Rough figures, taken from calculations and perturbed at random

| Compound | Symmetry | System | Method | Remark | Result |
|---|---|---|---|---|---|
| wurtzite AlN | P63mc | C in place of one N atom next to a V_Al vacancy | approximate HSE06 | C_N–v_Al(-4) may not be converged; C_N–v_Al can rearrange into a lower defect; v_Al can rearrange into a lower defect | binding energy of the -4 complex -1.83 eV |
| wurtzite GaN | - | substitutional aluminum on the gallium sublattice next to an As_N substitution | approximate HSE06 | - | (+1/0) level measured from the valence band maximum 0.54 eV |